Machine-learning estimates, not calculations

- film of CoSi(100) on WP2(021): estimated r2SCAN+rVV10 W_sep 2.1 J m⁻²
- film of TbVO4(100) on Tm2O2S(0001): estimated r2SCAN+rVV10 W_sep 1.2 J m⁻²
- R-3m PdCoO2(0001) on Fddd TiSi2(010): estimated r2SCAN+rVV10 W_sep 5.2 J m⁻²
- Pm-3m YPd3(111) on Fm-3m NiSi2(111): estimated r2SCAN+rVV10 W_sep 2.9 J m⁻²